Surrogate-model predictions for known or invented materials

Hf (0001) in contact with TiAl-terminated Ti3AlN (111) (antiperovskite structure) by ML-r2SCAN+rVV10 (remark: this method failed a lab check) → angle of contact 11 deg
Ni (111) in contact with PtSi (011) (MnP structure) by ML-r2SCAN+rVV10 (remark: this method failed a lab check) → angle of contact 69 deg
RuAl (110) in contact with Ti-terminated Ti2GaC (0001) (211 MAX structure) by ML-r2SCAN+rVV10 (remark: this method failed a lab check) → angle of contact 30 deg
Pd (111) in contact with MgF2 (110) (rutile structure) by ML-r2SCAN+rVV10 (remark: this method failed a lab check) → angle of contact 133 deg
In(101) on B-ended HfB2(0001) (aluminium diboride structure) by ML-r2SCAN+rVV10 (remark: this method failed a lab check) → angle of contact 0 deg
Ta (110) in contact with TiSi (210) (FeB structure) by ML-r2SCAN+rVV10 (remark: this method failed a lab check) → angle of contact 65 deg
Mo (110) in contact with O-terminated PtCoO2 (0001) (delafossite structure) by ML-r2SCAN+rVV10 (remark: this method failed a lab check) → angle of contact 67 deg
Al3Sc (111) in contact with OsO2 (110) (rutile structure) by ML-r2SCAN+rVV10 (remark: this method failed a lab check) → angle of contact 3 deg
Cr (110) in contact with SiC (10−10) (4H structure) by ML-r2SCAN+rVV10 (remark: this method failed a lab check) → angle of contact 76 deg
Ir (111) in contact with NiSi (210) (MnP structure) by ML-r2SCAN+rVV10 (remark: this method failed a lab check) → angle of contact 68 deg
Y (0001) in contact with GeO2 (100) (rutile structure) by ML-r2SCAN+rVV10 (remark: this method failed a lab check) → angle of contact 3 deg
Ir(111) on LiCl(110) (rock salt structure) by ML-r2SCAN+rVV10 (remark: this method failed a lab check) → angle of contact 142 deg
Ba (110) in contact with Si2N2O (110) (sinoite structure) by ML-r2SCAN+rVV10 (remark: this method failed a lab check) → angle of contact 2 deg
Os (0001) in contact with TiO2 (100) (rutile structure) by ML-r2SCAN+rVV10 (remark: this method failed a lab check) → angle of contact 132 deg
CuZn (110) in contact with Ti-terminated CaTiO3 (010) (orthorhombic perovskite structure) by ML-r2SCAN+rVV10 (remark: this method failed a lab check) → angle of contact 116 deg
V (110) in contact with C-terminated Ti3AlC (111) (antiperovskite structure) by ML-r2SCAN+rVV10 (remark: this method failed a lab check) → angle of contact 23 deg
CuAu (101) in contact with CaO (110) (rock salt structure) by ML-r2SCAN+rVV10 (remark: this method failed a lab check) → angle of contact 90 deg
CuAu (101) in contact with NiSi (111) (MnP structure) by ML-r2SCAN+rVV10 (remark: this method failed a lab check) → angle of contact 27 deg
W (110) in contact with BaO (110) (rock salt structure) by ML-r2SCAN+rVV10 (remark: this method failed a lab check) → angle of contact 123 deg
Cu3Au (111) in contact with Al2O3 (0001) (corundum structure) by ML-r2SCAN+rVV10 (remark: this method failed a lab check) → angle of contact 108 deg
Ca (111) in contact with Y2SiO5 (−111) (X2 oxyorthosilicate structure) by ML-r2SCAN+rVV10 (remark: this method failed a lab check) → angle of contact 5 deg
Sn(100) on CaZrO3(001) (orthorhombic perovskite structure) by ML-r2SCAN+rVV10 (remark: this method failed a lab check) → angle of contact 74 deg
RuAl (110) in contact with TiAl-terminated Ti3AlC (111) (antiperovskite structure) by ML-r2SCAN+rVV10 (remark: this method failed a lab check) → angle of contact 38 deg
Y (0001) in contact with ZrO2-terminated BaZrO3 (001) (cubic perovskite structure) by ML-r2SCAN+rVV10 (remark: this method failed a lab check) → angle of contact 52 deg